ML-r²SCAN predicts that a pair of Al_Nb and Nb_Al antisite defects in Nb$_{3}$AlO$_{9}$ [C2/c] (charge: 0) has an E$_{f}$ (close antisite pair) of 1.5 eV.
ML-r²SCAN predicts that a pair of In_Gd and Gd_In antisite defects in In$_{3}$GdO$_{6}$ [R3] (charge: 0) has an E$_{f}$ (close antisite pair) of 0.1 eV.
ML-r²SCAN predicts that a pair of Ba_Sr and Sr_Ba antisite defects in BaSrSi [Pnma] (charge: 0) has an E$_{f}$ (close antisite pair) of 0.2 eV.
ML-r²SCAN predicts that a pair of Zn_Zr and Zr_Zn antisite defects in Zn$_{2}$ZrSc$_{2}$ [Cmcm] (charge: 0) has an E$_{f}$ (close antisite pair) of 1.0 eV.
ML-r²SCAN gives a pair of Hf_Ge and Ge_Hf antisite defects in Pb$_{4}$GeHf$_{3}$O$_{12}$ [I4mm] (charge: 0) an E$_{f}$ (close antisite pair) of 0.0 eV.
ML-r²SCAN predicts that a pair of Y_Ni and Ni_Y antisite defects in Ni$_{20}$Y$_{6}$P$_{13}$ [P$\bar{6}$] (charge: 0) has an E$_{f}$ (close antisite pair) of 3.1 eV.
ML-r²SCAN gives a pair of La_N and N_La antisite defects in IrLaCN [P4/nmm] (charge: 0) an E$_{f}$ (close antisite pair) of 10.0 eV.
ML-r²SCAN predicts that Ti and B on each other's sites in Ti8Nb4GeB12 [R-3m] (charge: 0) has an E$_{f}$ (close antisite pair) of 4.7 eV.
ML-r²SCAN predicts that a pair of Sb_Ca and Ca_Sb antisite defects in CaSb$_{2}$O$_{6}$ [P$\bar{3}$1m] (charge: 0) has an E$_{f}$ (close antisite pair) of 6.5 eV.
ML-r²SCAN gives a pair of Pd_Ag and Ag_Pd antisite defects in Ag$_{3}$Pd [Cmce] (charge: 0) an E$_{f}$ (close antisite pair) of 0.3 eV.
ML-r²SCAN gives a pair of Mn_Cr and Cr_Mn antisite defects in Co$_{6}$MnCr$_{5}$ [P2/m] (charge: 0) an E$_{f}$ (close antisite pair) of -0.2 eV.
ML-r²SCAN gives a pair of Pb_Na and Na_Pb antisite defects in Pb$_{5}$Tl$_{5}$Na [Cm] (charge: 0) an E$_{f}$ (close antisite pair) of 0.1 eV.
ML-r²SCAN gives Sr and Pd on each other's sites in Sr4PdO6 [R-3c] (charge: 0) an E$_{f}$ (close antisite pair) of 3.9 eV.
ML-r²SCAN predicts that a pair of Pt_Si and Si_Pt antisite defects in Pt$_{3}$CaSi$_{2}$ [C2/m] (charge: 0) has an E$_{f}$ (close antisite pair) of 2.0 eV.
ML-r2SCAN+rVV10 gives a pair of Ba_Lu and Lu_Ba antisite defects in Lu$_{2}$BaS$_{4}$ [Pnma] (charge: 0) an E$_{f}$ (close antisite pair) of 2.7 eV.
ML-r2SCAN+U gives a pair of Al_Sc and Sc_Al antisite defects in ScAlO$_{3}$ [P2$_{1}$/m] (charge: 0) an E$_{f}$ (close antisite pair) of 1.2 eV.
ML-r²SCAN gives a pair of Ac_Mg and Mg_Ac antisite defects in AcMg$_{2}$S$_{6}$P [Cmcm] (charge: 0) an E$_{f}$ (close antisite pair) of 1.8 eV.
ML-r²SCAN predicts that a pair of Ir_W and W_Ir antisite defects in WIr$_{3}$ [Fm$\bar{3}$m] (charge: 0) has an E$_{f}$ (close antisite pair) of 1.1 eV.
ML-r²SCAN gives Ba and C on each other's sites in BaLa2BC2O [Cmcm] (charge: 0) an E$_{f}$ (close antisite pair) of 6.3 eV.
ML-r²SCAN gives a pair of Ba_Ce and Ce_Ba antisite defects in CeBaO$_{3}$ [R$\bar{3}$] (charge: 0) an E$_{f}$ (close antisite pair) of 2.3 eV.
ML-r²SCAN predicts that a pair of Ge_Cd and Cd_Ge antisite defects in CdGeP$_{2}$ [I$\bar{4}$2d] (charge: 0) has an E$_{f}$ (close antisite pair) of 1.4 eV.
ML-r²SCAN predicts that a pair of Sc_Ge and Ge_Sc antisite defects in SnSc$_{6}$GeSe$_{4}$ [P$\bar{4}$m2] (charge: 0) has an E$_{f}$ (close antisite pair) of 5.3 eV.
ML-r²SCAN predicts that Sn and Ni on each other's sites in ZrNiSn [P-62m] (charge: 0) has an E$_{f}$ (close antisite pair) of 2.2 eV.
ML-r²SCAN gives a pair of Cr_Y and Y_Cr antisite defects in Rh$_{5}$CrY$_{2}$B$_{2}$ [P4] (charge: 0) an E$_{f}$ (close antisite pair) of 1.8 eV.